Estimates, from a fitted model

For each compound: ML-estimated Young's modulus [gigapascals]; ML-estimated average atomic volume [Å³]; ML-estimated room-temperature thermal conductivity [W/(m K)]; ML-estimated coefficient of thermal expansion [10⁻⁶/K]
TiSi0.2425Ge0.7275: 215 15.72 6.5 11
ZnCo: 161 12.38 43.7 15
FeCuAs0.25P0.75O: 126 12.70 2.33 10
Co19Mn: 212 11.31 73 13
C3CoHfV: 343 10.11 9.4 7.7
Sr2CoN2: 89 18.76 3.52 16
Nb1.4Mn1.6: 221 14.38 16.7 10
HfNZr2: 181 17.71 22.7 6.5